Estimated by a model fitted to DFT

[ML-estimated HSE] monoclinic HfO2, carbon in an interstitial position neighboring hafnium-site rhenium: association energy (Re_Hf^3+ + C_i^4+ -> (Re_Hf-C_i)^7+, > 0 is attractive) = -2.45 eV
[estimated HSE] zinc-blende InP in F-43m, Al on In's site next to C on P's site: association energy (EF at the VBM, > 0 is attractive) = -0.08 eV